# Approximate values from a learned model for known or invented materials (not simulated directly)

Calculations on CrY3S6 (space group Pnnm) with ML-r²SCAN yield a G of 50 GPa. With ML-r²SCAN+rVV10, we obtain for Ir5V2Ti3Li3Ge5 (space group Imm2) a G of 95 GPa.